## monolayer HfS2 on Sn(100)
ML-r2SCAN+rVV10 results
unrelaxed work of separation W_sep: 0.40 J/m^2